Rough figures, taken from calculations and perturbed at random

approximate HSE06 predicts that the selenium-hydrogen pair (Se$_\text{P}$–H$_\text{i}$) in zincblende InP has a binding energy for (Se$_\text{P}$–H$_\text{i}$)$^{2+}$ formed from Se$_\text{P}^{1+}$ + H$_\text{i}^{1+}$ (positive means attraction) of -0.39 eV.
approximate HSE06 gives the nitrogen-lithium pair (N$_\text{O}$–Li$_\text{i}$) in zincite (ZnO) (remark: N_O–Li_i(+4) may not be converged; the host may rearrange around N_O(+3)) a binding energy for (N$_\text{O}$–Li$_\text{i}$)$^{4+}$ formed from N$_\text{O}^{3+}$ + Li$_\text{i}^{1+}$ (positive means attraction) of -0.97 eV.
approximate HSE06 predicts that Si on Sc's site next to a vacancy of Sc in cubic Sc2O3 [Ia-3] has a binding energy for neutral defects (positive means attraction) of 4.56 eV.
approximate HSE06 gives the niobium-silicon pair (Nb$_\text{Zr}$–Si$_\text{Zr}$) in monoclinic ZrO$_2$ a binding energy for (Nb$_\text{Zr}$–Si$_\text{Zr}$)$^{1+}$ formed from Nb$_\text{Zr}^{1+}$ + Si$_\text{Zr}^{0}$ (positive means attraction) of 0.56 eV.
approximate HSE06 predicts that the carbon-zirconium pair (C$_\text{Si}$–Zr$_\text{Si}$) in quartz (SiO$_2$) [P3$_2$21] has a binding energy for (C$_\text{Si}$–Zr$_\text{Si}$)$^{1+}$ formed from C$_\text{Si}^{1+}$ + Zr$_\text{Si}^{0}$ (positive means attraction) of 0.87 eV.
approximate HSE06 gives the fluorine-nitrogen pair (F$_\text{O}$–N$_\text{O}$) in theta-Al$_2$O$_3$ [C2/m] a binding energy for (F$_\text{O}$–N$_\text{O}$)$^{1+}$ formed from F$_\text{O}^{1+}$ + N$_\text{O}^{0}$ (positive means attraction) of -0.16 eV.
approximate HSE06 gives Zn on Si's site next to interstitial C in diamond cubic Si [Fd-3m] (remark: Zn_Si–C_i can rearrange into a lower defect) a binding energy for (Zn$_\text{Si}$–C$_\text{i}$)$^{2-}$ formed from Zn$_\text{Si}^{2-}$ + C$_\text{i}^{0}$ (positive means attraction) of 0.74 eV.
approximate HSE06 predicts that the niobium-hydrogen pair (Nb$_\text{Ti}$–H$_\text{i}$) in rutile (TiO$_2$) (remark: sensitive to the host's soft mode) has a binding energy for (Nb$_\text{Ti}$–H$_\text{i}$)$^{2+}$ formed from Nb$_\text{Ti}^{1+}$ + H$_\text{i}^{1+}$ (positive means attraction) of -0.35 eV.
approximate HSE06 predicts that the carbon-vacancy pair (C$_\text{Ga}$–V$_\text{Ga}$) in wurtzite GaN has a binding energy for neutral defects (positive means attraction) of 3.82 eV.
approximate HSE06 predicts that C on O's site next to N on O's site in β-Ga2O3 [C2/m] has a binding energy for (C$_\text{O}$–N$_\text{O}$)$^{1-}$ formed from C$_\text{O}^{0}$ + N$_\text{O}^{1-}$ (positive means attraction) of 1.73 eV.
approximate HSE06 gives C on N's site next to N on O's site in Si2N2O [Cmc21] a binding energy for (C$_\text{N}$–N$_\text{O}$)$^{2-}$ formed from C$_\text{N}^{1-}$ + N$_\text{O}^{1-}$ (positive means attraction) of -0.69 eV.
approximate HSE06 gives the nitrogen-tin pair (N$_\text{O}$–Sn$_\text{Hf}$) in m-HfO$_2$ (remark: some electrons of N_O–Sn_Hf(-3) may be the host's own) a binding energy for (N$_\text{O}$–Sn$_\text{Hf}$)$^{3-}$ formed from N$_\text{O}^{1-}$ + Sn$_\text{Hf}^{2-}$ (positive means attraction) of -0.62 eV.
approximate HSE06 gives the tin-tin pair (Sn$_\text{Ga}$–Sn$_\text{Ga}$) in InGaZnO$_4$ [P2/m] (an ordered alloy) a binding energy for Fermi level at the valence band maximum (positive means attraction) of -0.27 eV.
approximate HSE06 gives C on N's site next to Y on Al's site in wurtzite AlN [P63mc] (remark: C_N–Y_Al(+4) may not be converged; C_N(+4) may not be converged) a binding energy for (C$_\text{N}$–Y$_\text{Al}$)$^{4+}$ formed from C$_\text{N}^{4+}$ + Y$_\text{Al}^{0}$ (positive means attraction) of 1.57 eV.
approximate HSE06 predicts that a vacancy of Mo next to interstitial H in 2H-MoS2 [P63/mmc] (remark: v_Mo–H_i(-3) may not be converged) has a binding energy for (V$_\text{Mo}$–H$_\text{i}$)$^{3-}$ formed from V$_\text{Mo}^{2-}$ + H$_\text{i}^{1-}$ (positive means attraction) of 1.84 eV.
approximate HSE06 predicts that the calcium-hafnium pair (Ca$_\text{Y}$–Hf$_\text{Y}$) in cubic Y$_2$O$_3$ [Ia$\bar{3}$] has a binding energy for (Ca$_\text{Y}$–Hf$_\text{Y}$)$^{1+}$ formed from Ca$_\text{Y}^{0}$ + Hf$_\text{Y}^{1+}$ (positive means attraction) of 0 eV.